# Estimates from a network trained on simulations for materials that may not exist

Calculations on kesterite Li2CuPS4 (evaluated at temperature T = 300 K) with ML-DFT-r2SCAN yield an isotopically pure lattice thermal conductivity of 4.4 W/(m K).
Calculations on Cs2Ge3MoO12 (space group No. 225) (evaluated at temperature T = 300 K) with ML-DFT-r2SCAN yield an isotopically pure lattice thermal conductivity of 4.0 W/(m K).
Calculations on LaY2BiO6 (space group No. 12) (temperature: 300) with ML-DFT-r2SCAN yield a mean lattice thermal conductivity with one isotope of each element at 300 K by the Boltzmann equation in r2SCAN of 3.6 W/(m K).
Calculations on PbTiO4 (space group I41md) (at 300 K) with ML-DFT-r2SCAN yield an isotopically pure lattice thermal conductivity of 4.3 W/(m K).
With ML-DFT-r2SCAN, we obtain for NaAgCdS2 (space group P3m1) (temperature: 300) a mean lattice thermal conductivity with one isotope of each element at 300 K by the Boltzmann equation in r2SCAN of 0.75 W/(m K).
Calculations on LiBe4Al2AgTe8 (space group No. 164) (temperature: 300) with ML-DFT-r2SCAN yield a mean lattice thermal conductivity with one isotope of each element at 300 K by the Boltzmann equation in r2SCAN of 3.8 W/(m K).
With ML-DFT-r2SCAN, we obtain for PbZrS3 (space group P21/c) (at 300 K) an isotopically pure lattice thermal conductivity of 1.10 W/(m K).
With ML-DFT-r2SCAN, we obtain for La2ScInO6 (space group No. 14) a mean lattice thermal conductivity with one isotope of each element at 300 K by the Boltzmann equation in r2SCAN of 4.0 W/(m K).
With ML-DFT-r2SCAN, we obtain for CaCd2WN4 (space group No. 3) (evaluated at temperature T = 300 K) an isotopically pure lattice thermal conductivity of 6.9 W/(m K).
With ML-DFT-r2SCAN, we obtain for Ca2PtO4 (space group P-62m) a mean lattice thermal conductivity with one isotope of each element at 300 K by the Boltzmann equation in r2SCAN of 9.1 W/(m K).
With ML-DFT-r2SCAN, we obtain for Bi3In5O12 (space group No. 230) a mean lattice thermal conductivity with one isotope of each element at 300 K by the Boltzmann equation in r2SCAN of 1.05 W/(m K).
With ML-r2SCAN+rVV10, we obtain for Hg2ZnSe2Te (space group No. 36) a mean lattice thermal conductivity with one isotope of each element at 300 K by the Boltzmann equation in r2SCAN of 0.50 W/(m K).